Estimates for ideal, clean interfaces

Compound & Method & Remark & Result \\
\hline
ZrGeTe$_4$(010) deposited on perovskite CaSnO$_3$(001) & ML-predicted r2SCAN+rVV10 & - & separation work 0.35 J m⁻² \\
Li(110) deposited on MgTiO$_3$(0001) & ML-predicted r2SCAN+rVV10 & this method failed a lab check: work of separation & separation work 2.01 J m⁻² \\
RhTe(10$\bar{1}$1) deposited on Bi$_3$Se$_4$(0001) & ML-predicted r2SCAN+rVV10 & - & separation work 1.3 J m⁻² \\
Co(0001)/SrMoO$_4$(112) interface & ML-predicted r2SCAN+rVV10 & this method failed a lab check: a work of adhesion's change between two substrates & ideal work of separation (W$_{sep}$) 0.8 J m⁻² \\
I4/mcm Nb5Si3(101) on Fm-3m Rb2Se(111) & ML-predicted r2SCAN+rVV10 & this method failed a lab check: work of separation & separation work 0.82 J m⁻² \\
P63/mmc Mg(0001) on R-3m BaSiF6(11-20) & ML-predicted r2SCAN+rVV10 & this method failed a lab check: work of separation & separation work 0.31 J m⁻² \\
R-3m RbTbSe2(0001) on P-3m1 SrMg2N2(0001) & ML-predicted r2SCAN+rVV10 & - & separation work 0.25 J m⁻² \\
CaF$_2$(110) deposited on Cu$_2$GeS$_3$(010) & ML-predicted r2SCAN+rVV10 & - & separation work 0.77 J m⁻² \\